Q: What does ML-DFT-r2SCAN give for a neutral O vacancy in Sr2RhO4 (I41/acd) (O-rich)?
A: The ΔE_f is 2.63 eV.

Task: estimate the ML-r2SCAN+rVV10 result for v_Al× in CuAl3Se5 (No. 1) (Al-rich).
Answer: ΔE_f 3.70 eV

Task: estimate the ML-DFT-r2SCAN result for v_N× in ThMnMo3W9N20 (No. 139) (N-rich).
Answer: ΔE_f 0.76 eV

Task: estimate the ML-r2SCAN+U result for v_Ba× in Ba3Cu2O5 (No. 71) (Ba-rich).
Answer: ΔE_f 7.28 eV

Task: estimate the ML-DFT-r2SCAN result for v_N× in C17H13N3OS (No. 11) (N-rich).
Answer: ΔE_f 1.16 eV

Task: estimate the ML-r2SCAN+rVV10 result for v_Cu× in Cu2ZnSn2S5 (No. 122) (Cu-rich).
Answer: ΔE_f 0.49 eV

Task: estimate the ML-r2SCAN+U result for v_Sc× in NiSc2O4 (No. 14) (Sc-rich).
Answer: ΔE_f 11.83 eV

Q: What does ML-DFT-r2SCAN give for v_Ca× in Ca2SnMg2P3 (No. 194) (Ca-rich)?
A: The ΔE_f is 4.19 eV.

Task: estimate the ML-r2SCAN+rVV10 result for v_Ag× in double perovskite Cs2AgAuCl6 (No. 139) (Ag-rich).
Answer: ΔE_f 1.55 eV

Q: What does ML-DFT-r2SCAN give for v_Ti× in Ti4GeC3 (No. 11) (Ti-rich)?
A: The ΔE_f is 5.17 eV.

Q: What does ML-DFT-r2SCAN give for v_S× in BaTaNiS3 (No. 63) (S-rich)?
A: The ΔE_f is 3.58 eV.

Task: estimate the ML-r2SCAN+rVV10 result for v_Be× in Mg2ZnBeTe4 (No. 31) (Be-rich).
Answer: ΔE_f 2.74 eV

Task: estimate the ML-DFT-r2SCAN result for Va_Y× in Y2VO4(AsO4) (No. 119) (Y-rich).
Answer: ΔE_f 16.12 eV

Q: What does ML-DFT-r2SCAN give for v_Ti× in LaTi2Al20 (No. 227) (Ti-rich)?
A: The ΔE_f is 2.65 eV.

Q: What does ML-DFT-r2SCAN give for v_O× in InAlHfO5 (No. 10) (O-rich)?
A: The ΔE_f is 4.68 eV.

Task: estimate the ML-DFT-r2SCAN result for v_O× in Zr3GeNbO6(AsO4)3 (No. 8) (O-rich).
Answer: ΔE_f 2.05 eV

Q: What does ML-DFT-r2SCAN give for v_In× in Li5InSe4 (No. 11) (In-rich)?
A: The ΔE_f is 3.61 eV.

Q: What does ML-DFT-r2SCAN give for v_N× in Mg3Ge2N2 (No. 11) (N-rich)?
A: The ΔE_f is 2.28 eV.

Q: What does ML-DFT-r2SCAN give for v_Hg× in Th3HgC (No. 221) (Hg-rich)?
A: The ΔE_f is 2.40 eV.

Q: What does ML-DFT-r2SCAN give for v_La× in La3Rh2Pt (No. 15) (La-rich)?
A: The ΔE_f is 3.09 eV.

Q: What does ML-DFT-r2SCAN give for a neutral Mg vacancy in MgZnO2 (P3m1) (Mg-rich)?
A: The ΔE_f is 8.81 eV.

Q: What does ML-DFT-r2SCAN give for v_S× in NaLiSc2Hf4S12 (No. 12) (S-rich)?
A: The ΔE_f is 4.20 eV.

Q: What does ML-DFT-r2SCAN give for v_Rb× in Rb2Cd(SeO4)2·2H2O (No. 2) (Rb-rich)?
A: The ΔE_f is 5.78 eV.

Q: What does ML-r2SCAN+U give for v_F× in chromium(II) fluoride (CrF2) (No. 60) (F-rich)?
A: The ΔE_f is 5.77 eV.